Estimated by a model fitted to DFT

| Compound | Functional | Ideal work of separation [J m⁻²] |
|---|---|---|
| P63/mmc MoSe2(0001) on P63/mmc SrAgP(0001) | estimated r2SCAN+rVV10 | 0.7 |
| dysprosium(10-11) grown on thallium(10-11) | estimated r2SCAN+rVV10 | 2 |
| V3B4(001) grown on nickel disilicide (110) | estimated r2SCAN+rVV10 | 3.9 |
| Gd2BiO2(101) grown on nickel monoboride (110) | estimated r2SCAN+rVV10 | 1.7 |